Machine-learning estimates (not simulated directly).

ML-r2SCAN+rVV10 and r2SCAN run on Au2O10Se3 (Cmc21, orthorhombic) finished: largest thickness coupling k2 = 6.46 %
ML-r²SCAN run on O19Sr4Ta6 (I23, cubic) finished: largest thickness coupling k2 = 2.01 %
ML-r²SCAN run on SeTe3Zn4 (P-4m2, tetragonal) finished: largest thickness coupling k2 = 0.00 %
ML-r²SCAN run on Hg2SSe2Zn (Cmc21, orthorhombic) finished: largest thickness coupling k2 = 0.95 %